Estimated by a model fitted to DFT

1. α-quartz SiO2, complex of Zn at a site normally held by Si and a single Li interstitial at nearest-neighbour separation: ML-estimated HSE06 binding energy (positive if they attract) (Zn_Si(-1) + Li_i(+1) → Zn_Si–Li_i(0)) 1.72 eV
2. 3C-SiC, B on Si's site next to Be on C's site: estimated HSE06 defect-pair binding energy for B_Si(-1) + Be_C(0) → B_Si–Be_C(-1) 1.49 eV
3. α-Al2O3, Sr_Al substitution beside P replacing an Al atom: ML-predicted HSE06 binding energy (positive if they attract) (P_Al(-4) + Sr_Al(-1) → P_Al–Sr_Al(-5)) -0.61 eV
4. HfO2 (P21/c), vanadium migration by the interstitial mechanism, monoclinic, charge +5: ML-r2SCAN meta-GGA migration barrier 2.17 eV
5. sinoite (Si2N2O), extra, interstitial C atom next to interstitial H: ML-estimated HSE06 binding energy associated with C_i(0) + H_i(-1) → C_i–H_i(-1) 2.85 eV
6. HfZrO4 (Pc), complex of a tungsten atom occupying a zirconium site and an Y_Hf substitution, an ordered alloy: ML-estimated HSE06 binding energy, neutral complex from neutral partners 3.24 eV
7. bixbyite Y2O3, Cl substituting for O and one Zn atom in place of a host Y atom on neighbouring sites: estimated HSE06 (remark: shallow levels aren't counted) ε(+4/+2) − E_V 0.33 eV
8. AlN (P63mc), manganese migration by the interstitial mechanism, wurtzite, charge +2: ML-predicted r2SCAN rate-limiting migration barrier 1.8 eV
9. C (Fd-3m), Ni_int^+2, diamond-cubic: surrogate r2SCAN activation energy for migration 1.41 eV
10. cubic In2O3, C on the O sublattice directly beside one Be atom in an interstitial position: estimated HSE06 (remark: shallow levels aren't counted) transition level above valence band (+6/+4) 1.51 eV
11. zinc-blende ZnSe, +1 state of the P_Se–V_Se complex: ML-predicted r2SCAN migration barrier 1.73 eV
12. β-Ga2O3, nearest-neighbour configuration of the Mo_Ga substitutional defect and the F_i defect: estimated HSE06 energy gain upon Mo_Ga(0) + F_i(-1) → Mo_Ga–F_i(-1) 0.28 eV
13. fluorite CaF2, Mn at a site normally held by Ca adjacent to a single Al atom replacing Ca: ML-estimated HSE06 (remark: shallow levels aren't counted) thermodynamic -1/-2 level above the valence band 9.01 eV
14. β-Si3N4, Zr occupying one Si site paired with substitutional Mg on the Si site at nearest-neighbour distance: ML-HSE06 binding energy for Mg_Si(0) + Zr_Si(0) + h⁺ → Mg_Si–Zr_Si(+1) 0.71 eV
15. silicon, nearest-neighbor pair of a Be interstitial and an Au_Si substitution: ML-estimated HSE06 (remark: shallow levels aren't counted) +1/0 transition level relative to the CBM (downward) 0.66 eV
16. wurtzite GaN (P63mc), Sn on Ga's site next to Ta on Ga's site: surrogate HSE06 (remark: shallow levels aren't counted) +3/+2 level, VBM-referenced 2.03 eV
17. zinc-blende GaP, beryllium substituting for gallium next to a gallium vacancy: surrogate HSE06 binding energy in the neutral charge state 0.8 eV
18. rhombohedral LaAlO3, interstitial Cu in the first coordination shell of the V_O defect: ML-HSE06 binding energy (positive if they attract) (Fermi level at the valence band's top) -0.87 eV
19. zinc-blende InP (F-43m), As_P-Ca_In complex: ML-HSE06 reaction energy gain for As_P(0) + Ca_In(-1) → As_P–Ca_In(-1) -0.03 eV
20. zinc-blende GaAs, Mg at a Ga site beside C at an As site: ML-HSE06 binding energy (positive if they attract) (between neutral defects) -0.15 eV
21. wurtzite ZnO, Cd at a site normally held by Zn as a nearest neighbour of one Sn atom in place of a host Zn atom: estimated HSE06 pair binding energy for a Fermi level at the valence band's top -0.18 eV
22. diamond-cubic Ge (Fd-3m), As-on-Ge substitution immediately neighbouring Li at an interstitial site: ML-predicted HSE06 binding energy (positive if they attract) (between neutral defects) 0.05 eV
23. hafnon, HfSiO4, vacant Hf site beside Al substituting for Hf: surrogate HSE06 (remark: shallow levels aren't counted) 0/-1 thermodynamic level (from VBM) 1.3 eV
24. rutile GeO2, 1NN complex of Ti at a site normally held by Ge with a vacancy on the Ge sublattice: ML-estimated HSE06 neutral binding energy 0.37 eV